1. orthorhombic V$_5$CrRu$_6$ (Cmmm): ML-DFT (r2SCAN) reflectivity (550 nm) 61.7 %
2. hexagonal CuFeSb$_2$O$_5$ (P6$_3$/mmc): ML-r2SCAN+U+rVV10 net magnetization 0.000 T
3. tetragonal CoGaSn (I4/mmm): ML-DFT (r2SCAN) Im ε$_{inter}$ at ħω = 1 eV 23.2
4. monoclinic Mg$_2$Pt$_8$Ga (C2/m): ML-DFT (r2SCAN) Im ε$_{inter}$ at ħω = 3 eV 13.1